MgSr2O2F2 (I4/mmm, no. 139) | ML-hybrid DFT (HSE06) | predicted band gap: 4.9 eV
Rb2O2F6 (P1, no. 1) | ML-DD-r2SCANH with spin-orbit coupling | predicted band gap: 5.9 eV
Ta8Sb3IrS20 (Cmce, no. 64) | ML-hybrid DFT (HSE06) | predicted band gap: 0.4 eV
Mg6Ba6CsSb6S7 (P4_2nm, no. 102) | ML-hybrid DFT (HSE06) | predicted band gap: 0.0 eV